A fitted model's guesses for materials that may not exist.

With ML-r2SCAN+SOC, we obtain for Ba2 Cs1 F11 Ga2 (I4/mmm, No. 139) a spin-splitting coefficient αCB of 0.0000 eV Å.
Calculations on Cl1 O6 Sr1 Y1 (P-31c, No. 163) with ML-r2SCAN+SOC yield a spin-splitting coefficient αCB of 0.0000 eV Å.
With ML-r2SCAN+SOC, we obtain for SbCl5 (P4/n) a spin-splitting coefficient αCB of 0.0000 eV Å.
With ML-r2SCAN+SOC, we obtain for B1 Li1 Se2 (Pm, No. 6) a spin-splitting coefficient αCB of 0.1164 eV Å.
Calculations on Na2C2Se (P-3m1) with ML-r2SCAN+SOC yield a spin-splitting coefficient αCB of 0.0000 eV Å.
With ML-r2SCAN+SOC, we obtain for Cl5 Rb2 Tl3 (C2/m, No. 12) a spin-splitting coefficient αCB of 0.0000 eV Å.
Calculations on Au3 Cs1 Se2 (P-3m1, No. 164) with ML-r2SCAN+SOC yield a spin-splitting coefficient αCB of 0.0000 eV Å.
With ML-r2SCAN+SOC, we obtain for As2 H5 K1 O8 (C2/c, No. 15) a spin-splitting coefficient αCB of 0.0000 eV Å.
Calculations on Br8 In6 Mg1 (R-3, No. 148) with ML-r2SCAN+SOC yield a spin-splitting coefficient αCB of 0.0000 eV Å.
With ML-r2SCAN+SOC, we obtain for Hg1 O4 Rb2 Zn2 (C2/m, No. 12) a spin-splitting coefficient αCB of 0.0000 eV Å.
Calculations on Tl2SbAs2Pd2Cl15 (Cc) with ML-r2SCAN+SOC yield a spin-splitting coefficient αCB of 0.0843 eV Å.
With ML-r2SCAN+SOC, we obtain for Br1 Cl2 O2 Rb7 (I4/mmm, No. 139) a spin-splitting coefficient αCB of 0.0000 eV Å.
With ML-r2SCAN+SOC, we obtain for Al1 F4 Na1 (Pmmn, No. 59) a spin-splitting coefficient αCB of 0.0000 eV Å.
Calculations on Sc12Ag4Te9As2Se15 (P3) with ML-r2SCAN+SOC yield a spin-splitting coefficient αCB of 0.1170 eV Å.
With ML-r2SCAN+SOC, we obtain for C16H17NO2 (P-1) a spin-splitting coefficient αCB of 0.0000 eV Å.
With ML-r2SCAN+SOC, we obtain for As2 S1 Se2 (Ima2, No. 46) a spin-splitting coefficient αCB of 0.2732 eV Å.
With ML-r2SCAN+SOC, we obtain for Ge14H8S2O8 (P-1) a spin-splitting coefficient αCB of 0.0000 eV Å.
Calculations on Cu5 O4 Si1 (P21/c, No. 14) with ML-r2SCAN+SOC yield a spin-splitting coefficient αCB of 0.0000 eV Å.
Calculations on Cs1 Se1 Tl1 (P21/m, No. 11) with ML-r2SCAN+SOC yield a spin-splitting coefficient αCB of 0.0000 eV Å.
With ML-r2SCAN+SOC, we obtain for In3 Sb1 Te3 (Cm, No. 8) a spin-splitting coefficient αCB of 0.9220 eV Å.
With ML-r2SCAN+SOC, we obtain for C7H8CuIN2S2 (P-1, No. 2) a spin-splitting coefficient αCB of 0.0000 eV Å.
Calculations on CH8N3O4PS (C2/c, No. 15) with ML-r2SCAN+SOC yield a spin-splitting coefficient αCB of 0.0000 eV Å.
With ML-r2SCAN+SOC, we obtain for Ag1 Cs1 Po1 (Pnnm, No. 58) a spin-splitting coefficient αCB of 0.0000 eV Å.
Calculations on Ga6Hg3Se4S8 (P21/c) with ML-r2SCAN+SOC yield a spin-splitting coefficient αCB of 0.0000 eV Å.